In0.5Ga0.5P–GaAs0.4375P0.5625 heterointerface, (001) orientation, at the in-plane lattice constant of GaAs | ML-HSE06 + SOC (remark: this method failed a lab check) | valence band step from GaAs0.4375P0.5625 to In0.5Ga0.5P: -0.30 eV
In0.75Ga0.25As–ZnS0.375Se0.3125Te0.3125 heterointerface, (110) orientation, at the in-plane lattice constant of InP | ML-HSE06 + SOC (remark: this method failed a lab check) | valence band step from ZnS0.375Se0.3125Te0.3125 to In0.75Ga0.25As: 0.57 eV